# Values estimated by a neural network for materials that may not exist (not first-principles results)

When LiMo₂O₄(112) surface (Imma) is calculated with ML-r²SCAN+rVV10, the ionization energy is 4.25 eV.
When Na₂CdSc₂Se₅(51-2) surface (C2/m) is calculated with ML-r²SCAN+rVV10, the ionization energy is 5.33 eV.
When the (801) surface of BaBi2NiO5 (Pnma) is calculated with ML-DFT-r2SCAN, the ionization energy is 4.16 eV.
We ran ML-r²SCAN+rVV10 on the (010) surface of Ag2SiSeS2 (Imm2) and found that its ionization energy is 5.52 eV.
We ran ML-r²SCAN+rVV10 on HgCd₄Se₅(210) surface (I-4) and found that its ionization energy is 5.86 eV.
When LaFeSe₂(101) surface (Pnma) is calculated with ML-DFT-r2SCAN, the ionization energy is 4.28 eV.
We ran ML-DFT-r2SCAN on LiSe(10-1) surface (C2/m) and found that its ionization energy is 5.10 eV.
When Tl₂SiTe(110) surface (I-42d) is calculated with ML-DFT-r2SCAN, the ionization energy is 4.41 eV.
We ran ML-r²SCAN+U+rVV10 on CoMnCr₄O₈(110) surface (F-43m) and found that its ionization energy is 4.91 eV.
We ran ML-r²SCAN+rVV10 on Y₃Si₆N₁₁(001) surface (P4bm) and found that its ionization energy is 4.28 eV.
We ran ML-r²SCAN+rVV10 on In₂GaPS₃(010) surface (Cm) and found that its ionization energy is 6.06 eV.
When the (023) surface of CuTi2O5 (Cmcm) is calculated with ML-r²SCAN+U+rVV10, the ionization energy is 6.78 eV.
We ran ML-r²SCAN+U on the (11-2) surface of LaTiSi2O7 (C2) and found that its ionization energy is 4.16 eV.
We ran ML-DFT-r2SCAN on the (01-12) surface of SnAl2O(AsO3)2 (R32) and found that its ionization energy is 6.15 eV.
When LiIn₃S₅(101) surface (P2/m) is calculated with ML-DFT-r2SCAN, the ionization energy is 6.04 eV.
When Sr₃Al₂P₄(101) surface (C2/c) is calculated with ML-r²SCAN+rVV10, the ionization energy is 3.96 eV.